Values estimated by a neural network for materials that may not exist.

ML-r2SCAN+U run on K5O10V3 in No. 92 finished: G = 16.4 GPa
ML-HSE06 run on AgBi5S8 in No. 167 finished: predicted VBM–CBM gap = 1.26 eV
ML-r2SCAN run on Ca4O24Rb2Sb2Sn7 in No. 2 finished: G = 39.8 GPa
ML-r2SCAN with HSE06 band edges run on Al7BN8 in No. 8, nitrogen on the aluminum site (remark: further charges may be stable) finished: (+/0) CTL above the VBM = 2.47 eV
ML-r2SCAN run on AlIn2Mn6S12Sb3 in No. 166 finished: electron effective mass = 0.60 m0
ML-RPBE run on Ge2O5Ra (001) surface in No. 64 finished: CO adsorption energy (RPBE) = -0.05 eV
ML-r2SCAN run on Cd3ZnO4 in R-3m finished: electronic dielectric constant = 6.02
ML-HSE06 with spin-orbit coupling run on KTmZrSe4 in Pnma (remark: 4f levels left out) finished: predicted VBM–CBM gap = 1.65 eV
ML-HSE06 run on tantalum(V) oxide (Ta2O5) in No. 15, oxygen-site iodine (remark: further charges may be stable) finished: (0/-) CTL above the VBM = 4.35 eV
ML-r2SCAN+rVV10 run on KZnF3 (100) (Pm-3m) grown on ZnGeAs2 (100) (I-42d) (remark: this method failed a lab check) finished: work of interfacial separation = 0.69 J m⁻²
ML-r2SCAN+rVV10 run on ML SnSe/Al (100) finished: work of adhesion W_adh for rigid separation = 0.59 J m⁻²
ML-r2SCAN with hybrid band edges run on ML MoSe2 with an amorphous Al0.7Ta0.3O1.54N0.17 overlayer (remark: a learned potential made the glass; this method failed a lab check) finished: conduction band offset (CBO, Al0.7Ta0.3O1.54N0.17 minus MoSe2) = 1.27 eV